Estimates, from a fitted model

Columns: ML-estimated Debye temperature [K]; ML-estimated melting point T_m [K]
Mo1.24Pt1.76 is 367 2041
Ni(SbS2)2 [Pnma] is 229 907
NdMn2Ge2 is 337 1595
Tm0.6Gd0.4AgSi is 319 1684
Ni0.05ZrS0.1Te2.9 [P21/m] is 185 1390
Sr2FeSe8 is 204 968
CaFeSi3 is 484 1328
As2F2OTi2Zn2 [I4/mmm] is 301 1382
SrGa4As12 is 267 1048
TbTa6Sn6 is 307 1908
YAl2Cu0.4Pd4.6 is 326 1552
La(AlRh)2 [P4/nmm] is 253 1701
ErCr4Ag is 317 1586
YRu2 is 263 2009
NbTeO is 222 1513
S0.3W0.7 is 270 2079